Approximate values: calculated results with some random noise added.

Entry for crystalline TaAlC2 on amorphous HfSiO4 with 7 O/nm² between them (remark: a learned potential made the glass): approximate r2SCAN meta-GGA unrelaxed work of separation = 1.72 J/m².
Modelling a film of largely disordered lanthanum on amorphous hafnium oxide (remark: a learned potential made the glass) with approximate r2SCAN meta-GGA, one finds that the unrelaxed work of separation is about 3.16 J/m².
Checked the approximate r2SCAN meta-GGA unrelaxed work of separation for a film of NbZr on amorphous zirconia (remark: a learned potential made the glass) and got 3.8 J/m².
[approximate r²SCAN+rVV10] The unrelaxed work of separation for monolayer WSSe (Se side down) on a graphite electrode is about 0.0 J/m².
The predicted unrelaxed work of separation for crystalline Ta3Pt on amorphous Al2O3 with 4.5 O/nm² between them (remark: a learned potential made the glass), using approximate r2SCAN meta-GGA, is about 2.0 J/m².
In the approximate r2SCAN meta-GGA description of largely disordered Sc3Ru on amorphous HfO2 with 7 O/nm² between them (remark: a learned potential made the glass), the unrelaxed work of separation is 3.12 J/m².
Approximate r²SCAN+rVV10 | monolayer platinum diselenide on an arsenic(01-12) electrode | unrelaxed work of separation | 0.38 J/m²
Entry for monolayer WSSe (Se side down) on a silver(110) electrode: approximate r²SCAN+rVV10 unrelaxed work of separation = 0.72 J/m².
Going by approximate r2SCAN meta-GGA, the unrelaxed work of separation for a film of Pt3Ag on amorphous silica (remark: a learned potential made the glass) should be about 0.59 J/m².
